# ML estimates for possibly hypothetical materials

crystal; space group; method; heat of formation [eV atom⁻¹]
strontium ruthenium germanide SrRuGe3; P63/mmc, No. 194; ML-r²SCAN; -0.42
copper iron selenide CuFe2Se3; P-3m1, No. 164; ML-r²SCAN; -0.23
rhodium germanide RhGe2; Fm-3m, No. 225; ML-r²SCAN; -0.29
Ga2TeS4; I4/m, No. 87; ML-HSE06+D3; -0.55
Cu6Ni6IrW intermetallic; P3m1, No. 156; ML-PBEsol; 0.00
K6CoSe4; P63mc; ML-r²SCAN+rVV10; -1.18
Sc6Bi3B; C2/m; ML-r²SCAN+rVV10; -0.67
Y3Al6Bi2Sb2Pd3; C2/m; ML-r²SCAN; -0.68
chromium niobium oxide CrNbO5; P21/m, No. 11; ML-HSEsol; -2.24
strontium chromium molybdenum oxide Sr4CrMoO8; C2/m, No. 12; ML-r²SCAN+U; -2.88
SrTi2O5; P212121; ML-r²SCAN; -3.39
Zr2InSi2; Fdd2; ML-r²SCAN; -0.63